Surrogate-model predictions

{"compound": "monoclinic HfO2", "system": "H–As defect pair (H_i–As_O)", "method": "estimated DFT-HSE06", "remark": "shallow levels aren't counted", "trap level E_t − E_v (+8/+6) [eV]": 0.63}